{"formula": "Sb (0001) contact to monolayer SnSe", "xc": "ML-r2SCAN+rVV10 with HSE06 band edges", "remark": "this method failed a lab check", "electron barrier [eV]": 0.89}
{"formula": "NiAl (110) contact to monolayer WS2", "xc": "ML-r2SCAN+rVV10 with HSE06 band edges", "remark": "this method failed a lab check", "electron barrier [eV]": 0.68}
{"formula": "As (01-12) contact to monolayer PdS2", "xc": "ML-r2SCAN+rVV10 with HSE06 band edges", "remark": "this method failed a lab check", "electron barrier [eV]": 0.58}
{"formula": "monolayer MoSe2 on IrTe2", "xc": "ML-r2SCAN+rVV10 with HSE06 band edges", "remark": "this method failed a lab check", "electron barrier [eV]": 0.98}